ML estimates for known or invented materials (not calculations):

CrHf9Al2 (P4/mmm) | ML-r2SCAN | 11 component of the elastic stiffness tensor in Voigt notation 163 GPa
Y4Si2TeSe (P-6m2) | ML-r2SCAN | 11 component of the elastic stiffness tensor in Voigt notation 129 GPa
Al6Ga12Cu3Hg3Pt4 (Cm) | ML-r2SCAN | 11 component of the elastic stiffness tensor in Voigt notation 144 GPa
Er9Mg2Sc (Pnma) | ML-r2SCAN | 11 component of the elastic stiffness tensor in Voigt notation 74 GPa
GdOsAs (P4/nmm) | ML-r2SCAN | 11 component of the elastic stiffness tensor in Voigt notation 235 GPa
Nb3S2 (P-1) | ML-r²SCAN+rVV10 | 11 component of the elastic stiffness tensor in Voigt notation 223 GPa
Rb2YGaSe4 (I-4) | ML-r²SCAN+rVV10 and r²SCAN | 11 component of the elastic stiffness tensor in Voigt notation 49 GPa
BaHgGe2P4 (I-4) | ML-r2SCAN | 11 component of the elastic stiffness tensor in Voigt notation 105 GPa
NaIn (Fd-3m) | ML-r2SCAN | 11 component of the elastic stiffness tensor in Voigt notation 46 GPa
LaAg3Al5 (R3m) | ML-r2SCAN | 11 component of the elastic stiffness tensor in Voigt notation 147 GPa
Sc3Rh4Fe4 (Immm) | ML-r2SCAN | 11 component of the elastic stiffness tensor in Voigt notation 207 GPa
NH4Ba2(BO3)F2 (R3) | ML-r²SCAN+rVV10 and r²SCAN | 11 component of the elastic stiffness tensor in Voigt notation 84 GPa